Sr₂Cd₄Zn₃In [P-4m2] by ML-r2SCAN -> bulk modulus of elasticity 47 GPa
La₁₆Zr₂Sb₃Te₈AsPd₆ [P4/nmm] by ML-r2SCAN -> lightness (L*) 63
LaMg₄V₂IrPt₃ [I4mm] by ML-r2SCAN -> average volume per atom 18 Å³/atom
LaCoPdF9 [P21/c], at 300 K by ML-r²SCAN+U+rVV10 -> c-axis lattice thermal conductivity 2.3 W m-1 K-1
CrRh₈Pt₂ [C2/m] by ML-r2SCAN -> cohesive energy 5.4 eV per atom
ZrNiIn5 [P4/mmm] by ML-r2SCAN -> elastic stiffness C33 128 GPa
BaTi₃₀Tc₂₈ [P4/mmm] by ML-r2SCAN -> maximum plasma frequency 5.4 eV
NbVIrPt [Pmmm] by ML-r2SCAN -> maximum plasma frequency 5.3 eV
Cu₂Co₆Pt [C2/m] by ML-r2SCAN -> unscreened plasma energy (minimum over polarisation directions) 5.2 eV
CuPt₇ [Fm-3m] by ML-r2SCAN -> ε″ (interband, 1.5 eV) 26
Pd₆Sn₂Sb [P-62m] by ML-r2SCAN -> σ_abs/V for a small spherical nanoparticle in water at λ = 700–1350 nm 4.8 μm²/μm³
Ce2Pr3Ti5Ge5 [I-4m2] by ML-r2SCAN (remark: 4f moments left out) -> absolute spin polarisation at the Fermi level 24 %
Co2AsP [Pmc21] by ML-r2SCAN -> electrical resistivity times electron mean free path (ρ·λ) for transport along the best axis 14 ×10⁻¹⁶ Ω m²
CuCd₂GaS₄ [Pmn2₁], 300 K by ML-r2SCAN -> Λ_median of heat-carrying phonons 145 nm
ordered HgTe₀.₅Se₀.₅ [R3m] by ML-r²SCAN+rVV10 -> elastic stiffness C44 10 GPa
ZrO2 [P-3m1], F on O's site by ML-r²SCAN+rVV10 with HSE06 band edges (remark: further charges may be stable) -> donor level (+/0) below Ec 0.3 eV
Ca₃GeF₈ [R-3m] by ML-r²SCAN+rVV10 -> electron effective mass me* along the c direction 1.8 m_0
K₁₆Sr₇Ca₈MgAs₁₆ [P2₁] by ML-r²SCAN+rVV10 -> hole effective mass along [001] 4 m_0
BiThSbO₆ [P312] by ML-r2SCAN -> highest polar LO phonon frequency 663 cm-1
LaIr₂Ge₉ [I4₁/amd] by ML-r2SCAN -> lightness (L*) 80
AgGaSnO₄ [I-4] by ML-HSE06 -> clamped-ion polarisability 12 Å³ per formula unit
Li₂InNiSe₄ [I-4] by ML-r2SCAN -> reflectivity below the band gap 0.25
CuSO₃ [P2₁/c] by ML-r²SCAN shifted to the HSE06 gap -> photon energy hν at the 10 per micron onset of direct absorption 3.4 eV
Cs₃Al₃Ti₄SiO₁₆ [P-42m] by ML-r2SCAN -> vibrational free energy at 1000 K -229 meV/atom